Machine-learning estimates, not calculations

compound, symmetry, system, theory, remark, result
Y2O3, Ia-3, "Ar migration by the interstitial mechanism, bixbyite, charge 0", estimated r2SCAN, -, activation energy for migration 1.71 eV
CdTe, -, "Mn on interstitial sites with charge +1, zinc-blende", ML-HSE06, -, kinetic barrier to long-range diffusion 0.46 eV
rock-salt TaC, -, Ni_Ta bound to a nearest-neighbour Ta vacancy, ML-estimated r2SCAN, -, energy barrier for diffusion (excluding formation) 4.15 eV
diamond (C), -, O_C-Co_i complex, estimated HSE06, shallow levels aren't counted, 0/-1 ionization level above the VBM 3.16 eV
α-SnO, P4/nmm, As at an O site next to a missing Sn atom, ML-predicted HSE06, shallow levels aren't counted, -1/-2 ionization level above the VBM 0.52 eV
anatase TiO2, -, Ge on Ti's site next to interstitial Ni, estimated HSE06, -, pair binding energy at total charge +1 0.16 eV
wurtzite GaN, -, Na_Ga substitution next to phosphorus replacing a nitrogen atom, surrogate HSE06, -, binding energy for E_F pinned at the conduction band's bottom -0.22 eV
polar orthorhombic HfO2, -, Ag on Hf's site next to Ca on Hf's site, ML-estimated HSE06, -, energy gain upon Ag_Hf(-1) + Ca_Hf(0) → Ag_Hf–Ca_Hf(-1) 1.03 eV
3C-SiC, F-43m, interstitial hydrogen beside rhenium replacing a carbon atom, ML-estimated HSE06, -, binding energy (positive if they attract) (Re_C(+1) + H_i(-1) → Re_C–H_i(0)) 1.56 eV
cubic BAs, F-43m, 1NN complex of an interstitial Li atom with a single Cu atom replacing B, surrogate HSE06, shallow levels aren't counted, ε(+1/0) − E_V 0.05 eV
orthorhombic Si2N2O, -, nitrogen vacancy beside selenium replacing a nitrogen atom, surrogate HSE06, -, binding energy (Fermi level at the conduction band's bottom) 0.29 eV
HfZrO4, Pc, "one Cr atom in an interstitial position next to Ba on the Hf sublattice, an ordered alloy", ML-estimated HSE06, -, complex binding energy for total charge +2 1.63 eV